Estimated by a model fitted to DFT

We ran surrogate r²SCAN+rVV10 on Pm-3n Nb3Sn(111) on Fm-3m PbF2(111) (remark: this method failed a lab check: work of separation) and found that its work of separation per unit area is 1.6 J/m2.
We ran surrogate r²SCAN+rVV10 on Ce (001) deposited on LiGaO2 (010) (remark: this method failed a lab check: a work of adhesion's change between two substrates) and found that its interface separation energy is 2.4 J/m2.
We ran surrogate r²SCAN+rVV10 on a ZrSi2 (010)/Ti3InN (100) junction and found that its work of separation per unit area is 3.9 J/m2.
When a TiB2 (10-11)/ScAlN2 (010) [wurtzite (10-10)] junction is calculated with surrogate r²SCAN+rVV10 (remark: this method failed a lab check: work of separation), the work of separation per unit area is 2.4 J/m2.
We ran surrogate r²SCAN+rVV10 on Pm-3m LaSn3(110) on Im-3m W(100) and found that its work of separation per unit area is 3.3 J/m2.
When P6/mmm YB2(11-20) on P4/nmm PrOI(001) is calculated with surrogate r²SCAN+rVV10 (remark: this method failed a lab check: work of separation), the work of separation per unit area is 0.5 J/m2.
When an AuZn (111)/TiRe (100) junction is calculated with surrogate r²SCAN+rVV10, the work of separation per unit area is 3.5 J/m2.
We ran surrogate r²SCAN+rVV10 on a zinc-blende BN (100)/Cu2ZnGeS4 (001) junction and found that its work of separation per unit area is 1.5 J/m2.
We ran surrogate r²SCAN+rVV10 on a Ta (111)/AlAs (111)A junction (remark: this method failed a lab check: work of separation) and found that its work of separation per unit area is 3.4 J/m2.
We ran surrogate r²SCAN+rVV10 on Sc (0001) deposited on PbO (001) (remark: this method failed a lab check: a work of adhesion's change between two substrates) and found that its interface separation energy is 0.9 J/m2.
We ran surrogate r²SCAN+rVV10 on a PtCoO2 (0001)/Na (110) junction and found that its work of separation per unit area is 3.5 J/m2.
We ran surrogate r²SCAN+rVV10 on a Ta (111)/Ti (10-11) junction and found that its work of separation per unit area is 4.7 J/m2.